Predictions of a model fitted to DFT for real and hypothetical materials (not simulated directly).

Within ML-r2SCAN with hybrid band edges, amorphous Dy0.6Ho0.4O1.5 on monolayer WS2 (remark: a learned potential made the glass; this method failed a lab check; 4f levels left out) is found to have a ΔEc (Dy0.6Ho0.4O1.5 minus WS2) of 2.97 eV.